Formula, Method, Work per unit area to rigidly separate the interface [J/m2]
Zn(10-10)/monolayer α-In2Se3 (octahedral In down), ML-r2SCAN+rVV10, 0.52
Al(111)/monolayer WSSe (Se side down), ML-r2SCAN+rVV10, 0.38